Estimated by a model fitted to DFT

Formula	Theory	Remark	Work of separation W<sub>sep</sub> [J/m^2]
Pbcn Rh2S3(100) on P4/nmm ThOS(001)	estimated r2SCAN+rVV10	-	0.6
film of Ta<sub>2</sub>C(01-11) on NbTe<sub>2</sub>(10-1)	estimated r2SCAN+rVV10	-	1.6
film of YB<sub>2</sub>(10-11) on Mo<sub>3</sub>Al<sub>2</sub>C(110)	estimated r2SCAN+rVV10	-	3.9
film of Re(0001) on Al(110)	estimated r2SCAN+rVV10	-	3.6
film of TiRu(111) on LuIr<sub>2</sub>(100)	estimated r2SCAN+rVV10	-	4.5
film of Nb<sub>5</sub>Se<sub>4</sub>(110) on zinc-blende BN(110)	estimated r2SCAN+rVV10	this method failed a lab check: work of separation	0.9
Pnma SrV2O6(100) on P21/m V2O5(001)	estimated r2SCAN+rVV10	-	0.3
Fe(110) on TaN-ended TaN(11−21) (ε-TaN structure)	estimated r2SCAN+rVV10	this method has passed no lab check, and failed one on pairs that react	3.5
Pm-3n Nb3Ge(111) on Fm-3m Th(111)	estimated r2SCAN+rVV10	-	3
film of BaMg<sub>2</sub>Bi<sub>2</sub>(0001) on Ge<sub>4</sub>As<sub>2</sub>Te<sub>7</sub>(0001)	estimated r2SCAN+rVV10	-	0.5
AgMg(110) bonded to CaCO<sub>3</sub>(10−14) (calcite structure)	estimated r2SCAN+rVV10	this method failed a lab check: a work of adhesion's change between two substrates	0.7
film of LaMg(110) on LaRu<sub>2</sub>(110)	estimated r2SCAN+rVV10	-	3.1